1. Ni(001) bonded to TaSi₂(0001) (C40 type): ML-r²SCAN+rVV10 (remark: this method failed a lab check) contact angle 40 degrees